Q: What does ML-RPBE give for the orthorhombic Fe9Ga(001) surface (space group Cmmm)?
A: The RPBE adsorption energy of N is -1.01 eV.